Machine-learning estimates (not first-principles results):

With an ML model of a dielectric-dependent hybrid with spin–orbit coupling, we obtain for SrHfO3/BaGeO3 on Sr0.5Pb0.5Sn0.25Ti0.75O3(001) (remark: this method failed a lab check) a VBO (SrHfO3 − BaGeO3) of -0.5 eV.

With an ML model of a dielectric-dependent hybrid with spin–orbit coupling, we obtain for the β-Ga2O3/β-(AlxGa1−x)2O3 (x = 0.625) heterojunction on β-Al0.75In0.5Ga0.75O3(−201) (remark: this method failed a lab check) a VBO (β-Ga2O3 − β-Al1.25Ga0.75O3) of 0.3 eV.

Calculations on LaAlO3/NaSbO3 on NdGaO3(001) with an ML model of a dielectric-dependent hybrid with spin–orbit coupling (remark: this method failed a lab check) yield a VBO (LaAlO3 − NaSbO3) of 0.8 eV.

Calculations on the β-Al0.25In0.25Ga1.5O3/β-(AlxGa1−x)2O3 (x = 0.75) heterojunction on β-Al1.5Ga0.5O3(010) with an ML model of a dielectric-dependent hybrid with spin–orbit coupling (remark: this method failed a lab check) yield a VBO (β-Al0.25In0.25Ga1.5O3 − β-Al1.5Ga0.5O3) of 0.2 eV.

Calculations on the β-AlGaO3/β-AlInxGa1−xO3 (x = 0.25) heterojunction on β-Al1.5In0.25Ga0.25O3(001) with an ML model of a dielectric-dependent hybrid with spin–orbit coupling (remark: this method failed a lab check) yield a VBO (β-AlGaO3 − β-AlIn0.25Ga0.75O3) of 0.0 eV.

With an ML model of a dielectric-dependent hybrid with spin–orbit coupling, we obtain for the NaNbO3/SrSnO3 heterojunction on NdGaO3(001) (remark: this method failed a lab check) a VBO (NaNbO3 − SrSnO3) of 0.5 eV.

With an ML model of a dielectric-dependent hybrid with spin–orbit coupling, we obtain for the β-AlInxGa1−xO3 (x = 0.25)/β-AlYTe3 heterojunction on β-Al0.25In0.25Ga1.5O3(001) (remark: this method failed a lab check) a VBO (β-AlIn0.25Ga0.75O3 − β-AlYTe3) of -0.7 eV.

Calculations on the β-(InxGa1−x)2O3 (x = 0.125)/β-Al0.25In0.5Ga1.25O3 heterojunction on β-Al0.25Ga1.75O3(010) with an ML model of a dielectric-dependent hybrid with spin–orbit coupling (remark: this method failed a lab check) yield a VBO (β-In0.25Ga1.75O3 − β-Al0.25In0.5Ga1.25O3) of -0.2 eV.

Calculations on the CaSnO3/YAlO3 heterojunction on PrScO3(001) with an ML model of a dielectric-dependent hybrid with spin–orbit coupling (remark: this method failed a lab check) yield a VBO (CaSnO3 − YAlO3) of -0.6 eV.

Calculations on the NaNbO3/LaAlxGa1−xO3 (x = 0.25) heterojunction on SrTiO3(001) with an ML model of a dielectric-dependent hybrid with spin–orbit coupling (remark: this method failed a lab check) yield a VBO (NaNbO3 − LaAl0.25Ga0.75O3) of -0.1 eV.

Calculations on the β-Al1.25In0.25Ga0.5O3/β-(AlxIn1−x)2O3 (x = 0.75) heterojunction on β-Ga2O3(010) with an ML model of a dielectric-dependent hybrid with spin–orbit coupling (remark: this method failed a lab check) yield a VBO (β-Al1.25In0.25Ga0.5O3 − β-Al1.5In0.5O3) of 0.1 eV.

With an ML model of a dielectric-dependent hybrid with spin–orbit coupling, we obtain for the β-Al0.75In0.5Ga0.75O3/β-(InxGa1−x)2O3 (x = 0.125) heterojunction on β-Al0.5Ga1.5O3(−201) (remark: this method failed a lab check) a VBO (β-Al0.75In0.5Ga0.75O3 − β-In0.25Ga1.75O3) of 0.2 eV.